Estimates for ideal, clean interfaces

formula; theory; remark; interfacial work of separation [J/m²]
Ti3InN (100) [Pm-3m] grown on Ag (110) [Fm-3m]; estimated r2SCAN+rVV10; -; 2.24
Pm-3m ErMg(111) on Pbcn W2C(010); estimated r2SCAN+rVV10; -; 4.16
CoSb3 (110) [Im-3] grown on Mg2Si (110) [Fm-3m]; estimated r2SCAN+rVV10; -; 1.65
Cu3Al (021) [Pmmn] grown on Au (111) [Fm-3m]; estimated r2SCAN+rVV10; -; 2.82
Fm-3m Cu(110) on Fm-3m ZrB12(110); estimated r2SCAN+rVV10; -; 3.68
Rh (111) [Fm-3m] grown on Ca2Ga2O5 (010) [Ima2]; estimated r2SCAN+rVV10; this method failed a lab check: work of separation; 1.76
Zr-terminated SrZrO3 (010)–Pb (001) interface; estimated r2SCAN+rVV10; this method failed a lab check: a work of adhesion's change between two substrates; 0.61
CuAl2 (110) [I4/mcm] grown on CoSn2 (101) [I4/mcm]; estimated r2SCAN+rVV10; -; 1.73